Values estimated by a neural network for known or invented materials (not first-principles results)

## orthorhombic OAg$_2$In$_2$(1 1 3) slab [Pnma]
ML-r²SCAN results
surface energy: 0.60 J/m²

## Hf2Mg [I4/mmm]
ML-GGA-PBEsol results
resistivity at 300 K: 35.6 μΩ cm

## triclinic NpSc$_2$Li$_3$Se$_6$ [P-1]
ML-HSEsol results
electronic permittivity: 6.80

## tetragonal PtZr$_{15}$Ge$_4$ [P4/mmm]
ML-r²SCAN, quasi-harmonic to first order results
mean linear thermal expansion at 300 K by r2SCAN: 9.1 10⁻⁶/K